Estimated by a model fitted to DFT

the trigonal La2O2Se (01-11)/orthorhombic KO (110) interface was studied in estimated r2SCAN+rVV10, where its W_sep equals 0.67 J m-2. Within estimated r2SCAN+rVV10, the hexagonal HfB2 (10-11)/tetragonal MoSi2 (001) interface is found to have a W_sep of 3.4 J m-2. La (111) in contact with MgWO4 (010) was studied in estimated r2SCAN+rVV10 (remark: this method failed a lab check: a work of adhesion's change between two substrates), where its W_sep equals 1.25 J m-2. Within estimated r2SCAN+rVV10, P21/m Pt6Si5(001) on P63mc CuI(10-10) (remark: this method failed a lab check: work of separation) is found to have a W_sep of 1.2 J m-2. P4/mmm NbRu(110) on Pm-3n Mo3Si(111) was studied in estimated r2SCAN+rVV10, where its W_sep equals 4.9 J m-2. the trigonal Ni2In3 (0001)/orthorhombic MoO3 (100) interface was studied in estimated r2SCAN+rVV10 (remark: this method failed a lab check: work of separation), where its W_sep equals 0.84 J m-2. Within estimated r2SCAN+rVV10, the cubic BaSe (100)/tetragonal ZnGa2S4 (100) interface is found to have a W_sep of 0.25 J m-2. the α-V2C (010)/bcc Nb (110) interface was studied in estimated r2SCAN+rVV10, where its W_sep equals 4.97 J m-2. the monoclinic TaAs2 (20-1)/orthorhombic PdGe (111) interface was studied in estimated r2SCAN+rVV10, where its W_sep equals 1.96 J m-2. I-42d AgAlTe2(110) on Pnma Rb2ZnCl4(010) was studied in estimated r2SCAN+rVV10, where its W_sep equals 0.39 J m-2. the hcp Tl (10-10)/cubic YPd3 (100) interface was studied in estimated r2SCAN+rVV10, where its W_sep equals 2.38 J m-2. Within estimated r2SCAN+rVV10, the cubic Ba3SnO (100)/monoclinic CuAl (10-1) interface is found to have a W_sep of 1.73 J m-2. the rhombohedral MoS2 (0001)/trigonal Si3N4 (10-10) interface was studied in estimated r2SCAN+rVV10, where its W_sep equals 0.7 J m-2. Within estimated r2SCAN+rVV10, the orthorhombic Ca2Ge (100)/zircon-type ZrSiO4 (110) interface is found to have a W_sep of 0.77 J m-2. the trigonal PtSe2 (0001)/orthorhombic InBr (110) interface was studied in estimated r2SCAN+rVV10 (remark: this method failed a lab check: work of separation), where its W_sep equals 0.34 J m-2. Within estimated r2SCAN+rVV10, Pnma Ru2Si(010) on P2/c GdTaO4(001) (remark: this method failed a lab check: work of separation) is found to have a W_sep of 1.32 J m-2.